Estimated by a model fitted to DFT

hexagonal Zn (0001)/monoclinic Ni5Ge3 (100) interface by ML-estimated r²SCAN+rVV10 => ideal work of separation 2.6 J/m2